Estimated by a model fitted to DFT

ML-estimated HSE06 run on 3C-SiC, B_C-Mn_C complex finished: complex binding energy, B_C(0) + Mn_C(+1) → B_C–Mn_C(+1) = 1.2 eV
surrogate HSE06 run on silicon, Te at a Si site paired with a Mn interstitial finished: binding energy (positive if they attract) (Fermi level at mid-gap) = 0.36 eV
surrogate HSE06 run on m-HfO2, complex of Mo in place of one Hf atom and substitutional S on the O sublattice finished: energy released by the reaction Mo_Hf(-1) + S_O(0) → Mo_Hf–S_O(-1) = 0.85 eV
surrogate HSE06 run on wurtzite AlN (P63mc), complex of Si on the Al site and Sn at an Al site finished: fixed-charge binding energy for Si_Al(-1) + Sn_Al(-1) → Si_Al–Sn_Al(-2) = 1.04 eV
surrogate HSE06 run on wurtzite GaN, nearest-neighbour pair of a single K interstitial and Li at a site normally held by Ga finished: binding energy of the -1 complex = 1.71 eV
ML-predicted HSE06 run on theta-Al2O3, Sr_Al-K_i pair finished: binding energy of the +2 complex = 0.08 eV
ML-predicted HSE06 run on α-quartz SiO2, Ca_Si-Hf_Si complex finished: complex binding energy, Ca_Si(+2) + Hf_Si(0) → Ca_Si–Hf_Si(+2) = 0.65 eV
estimated HSE06 run on beta-Ga2O3, calcium at a gallium site paired with a magnesium atom occupying a gallium site finished: charge-conserving binding energy for Ca_Ga(0) + Mg_Ga(0) → Ca_Ga–Mg_Ga(0) = 0.55 eV
surrogate HSE06 run on bixbyite In2O3, Cl at an interstitial site and a single Nb atom replacing In side by side finished: binding energy of the +3 complex = -0.54 eV